Wherever a method is named below, the value is a machine-learned estimate of what it would give, not a calculation or measurement. Some random noise has been added.

For the first-neighbour pair formed by one O atom in an interstitial position and Na on the Si sublattice in Si, the neutral-pair binding energy expected from surrogate HSE06 is 1.6 eV.
Property: defect binding energy (pair and separate parts all uncharged, positive means bound); system: the nearest-neighbour pair of one Ni atom in an interstitial position and the H interstitial in SiGe, ordered as zinc blende (the real alloy is random); surrogate HSE06 value: 1.79 eV.
In the surrogate HSE06 description of an extra Na atom between lattice sites and interstitial Cu on neighbouring sites in SiGe (F-43m), the pair binding energy (energy of the isolated neutral defects minus that of the neutral pair) is 0.6 eV.
For a dopant-vacancy complex of composition Se2V in silicon, the total binding energy (neutral cluster relative to all its separate neutral parts, positive if bound) expected from surrogate HSE06 is 5.1 eV.
If you need the total association energy (energy released when the vacancy and all dopants come together, all species neutral) for a vacancy decorated with two Ge and two Se on adjacent substitutional sites in silicon, surrogate HSE06 gives 6.4 eV.
